These calculated values have been blurred a little, so none is exact.

Approximate PBE0 predicts the binding energy Eb for Al_Hf (q = 0) + Si_Hf (q = 0) → (Al_Hf–Si_Hf) (q = 0) (energy cost of separating the pair) for substitutional Si on the Hf site neighboring substitutional Al on the Hf site (SiHf–AlHf) in orthorhombic HfO2 (Pca21) to be about 0.5 eV.
We report the approximate r2SCAN (VASP, relaxed) n-SBH change for P for Si in the film (site 1, with 2 Ge and 2 Si as neighbours) at a contact of amorphous Ti0.50(Si,Ge)0.50 on Si0.5Ge0.5, sample 11 as about -0.2 eV.
In the approximate r2SCAN meta-GGA description of In migration by the interstitial mechanism in ZnO (P63mc, wurtzite, charge +3) (remark: r2SCAN's barrier changed by +0.34 eV from the smaller supercell to the larger, so it may not be converged in the cell's size), the 2D migration barrier in the (0 0 1) plane is about 1.4 eV.
In approximate r2SCAN+rVV10 with HSE06 band edges, the valence-band offset (HfSe2 minus PtTeS) associated with monolayer PtTeS stacked on monolayer HfSe2 (remark: this method failed a lab check: barrier for holes) is 0.4 eV.
If approximate HSE06 with spin–orbit coupling is used for Al for Si in plane 2 (site 2, with 1 Ti and 4 Si as neighbours) at a contact of amorphous Ti0.50Si0.50 on Si, sample 7, the resulting n-SBH change is about 0.06 eV.
For diffusion of the Ga_Ni-V_Ni complex in fcc Ni (Fm-3m), we find the approximate r2SCAN meta-GGA activation energy of the diffusion coefficient to be 2.57 eV.
Approximate r2SCAN+rVV10 with HSE06 band edges puts the conduction-band offset (TlBiS2 minus SiO2) for TlBiS2(10-14)/trigonal SiO2(10-10) at about -3.16 eV.
